ML-r²SCAN+rVV10 with HSE06 band edges predicts that RhF3(10-14)/InGaSb2(112) [zincblende (110)] has a valence offset (film less substrate) of -1.69 eV.
ML-r²SCAN+rVV10 with HSE06 band edges predicts that hexagonal MoS2(0001)/Zr3GeO8(101) has a valence offset (film less substrate) of 1.40 eV.
ML-DFT-PBEsol gives La3Tb2Al3Ga3 (space group Pmmn) a formation energy of -0.55 eV per atom.
ML-r²SCAN, quasi-harmonic to first order predicts that InBi(BO3)2 (space group R-3) has a mean linear thermal expansion at 300 K by r2SCAN of 5.4 10⁻⁶/K.
ML-r²SCAN+rVV10 gives a SiAsS(001) slab (space group Pnna) a surface energy of 0.16 J/m².
ML-hybrid DFT (HSE06) gives Na5SbO5 (space group C2/c) a static dielectric constant of 7.7.
ML-hybrid DFT (HSE06) predicts that YHCl2 (space group P63/mmc) has an estimated band gap of 5.36 eV.
ML-r²SCAN+rVV10 gives 1L MoSe2 contacted by In(101) a unrelaxed work of separation of 0.44 J/m².